Values estimated by a neural network (not first-principles results)

Crystal  Symmetry  Method  Remark  Result
TiSb$_{2}$/β-Ga$_{2}$O$_{3}$(100) contact  -  ML-r²SCAN with HSE06 band edges  this method failed a lab check  φ$_{Bn}$ 0.3 eV
Er$_{3}$Mn$_{2}$Si$_{3}$  No. 63  ML-DFT (r2SCAN)  -  B$_{0}$ 89 GPa
ErMg(100) on a HfS$_{5}$(010) [Cmcm] substrate  -  ML-r²SCAN+rVV10  this method failed a lab check  interface separation energy 4.0 J m⁻²
film of amorphous ScN$_{0.14}$O$_{1.29}$ on 1L-MoS$_{2}$  -  ML-r²SCAN with hybrid band edges  a learned potential made the glass; this method failed a lab check  electron injection barrier 2.7 eV